Rough figures, taken from calculations and perturbed at random

According to approximate HSE06, C on O's site next to Zn on Al's site in α-Al2O3 (remark: C_O–Zn_Al(+3) has rearranged away from the named sites; C_O(+4) may not be converged) has a binding energy associated with C_O(+4) + Zn_Al(-1) → C_O–Zn_Al(+3) of 3.52 eV.
According to approximate HSE06, aluminum on the hafnium site paired with aluminum at a hafnium site in HfZrO4 [Pc] (an ordered alloy) (remark: the host may rearrange around Al_Hf–Al_Hf(0)) has a binding energy (positive if they attract) (Al_Hf(0) + Al_Hf(0) → Al_Hf–Al_Hf(0)) of 1.53 eV.
At the approximate HSE06 level, a complex of the Sn-on-Ga substitution and Li on the Ga sublattice at nearest-neighbour separation in wurtzite GaN shows a reaction energy gain for Li_Ga(-2) + Sn_Ga(+1) → Li_Ga–Sn_Ga(-1) of 1.24 eV.
According to approximate HSE06, the H_i defect next to an interstitial H atom in 3C-SiC has a binding energy with the Fermi level at mid-gap of 0.5 eV.
At the approximate HSE06 level, a complex of the Cu interstitial and Y at a site normally held by Hf at nearest-neighbour separation in monoclinic HfO2 shows a reaction energy gain for Y_Hf(-1) + Cu_i(+2) → Y_Hf–Cu_i(+1) of 0.79 eV.
According to approximate HSE06, the first-neighbour pair formed by the Ga_Si substitutional defect and Zn at a site normally held by Si in silicon has a binding energy associated with Ga_Si(-1) + Zn_Si(0) → Ga_Si–Zn_Si(-1) of 1.07 eV.
At the approximate HSE06 level, the Mg_Zn-N_O complex in crystalline InGaZnO4, with Ga and Zn ordered in rows shows a reaction energy gain for Mg_Zn(0) + N_O(0) → Mg_Zn–N_O(0) of 0.06 eV.
According to approximate HSE06, the F_O-Hf_Zr pair in monoclinic ZrO2 has a binding energy when E_F lies at the host's own trapped hole's level of -0.17 eV.